Surrogate-model predictions

Calculations on a nearest-neighbor Te(Si)–Mg(Si) pair in 4H-SiC with ML-predicted HSE06 hybrid DFT yield a binding energy (positive if they attract) (Mg_Si(-2) + Te_Si(+1) → Mg_Si–Te_Si(-1)) of 1.12 eV.

Calculations on a nearest-neighbor N(i)–Y(Hf) pair in monoclinic HfO2 in P21/c with ML-predicted HSE06 hybrid DFT (remark: shallow levels aren't counted) yield a transition level above valence band (+1/0) of 2.21 eV.

Calculations on a nearest-neighbor N(i)–Te(O) pair in θ-Al2O3 in C2/m with ML-predicted HSE06 hybrid DFT (remark: shallow levels aren't counted) yield a transition level above valence band (+5/+3) of 0 eV.

Calculations on a nearest-neighbor Li(i)–Se(Si) pair in diamond cubic Si in Fd-3m with estimated HSE06 hybrid DFT yield a binding energy (positive if they attract) (Se_Si(0) + Li_i(+1) + e⁻ → Se_Si–Li_i(0)) of 0.54 eV.